Surrogate-model predictions

With surrogate HSE06, we obtain for a nearest-neighbor pair of Mg on the Hf site and a Ge atom occupying a Zr site in HfZrO4 in Pc (an ordered alloy) a fixed-charge binding energy for Ge_Zr(0) + Mg_Hf(0) → Ge_Zr–Mg_Hf(0) of 0.79 eV.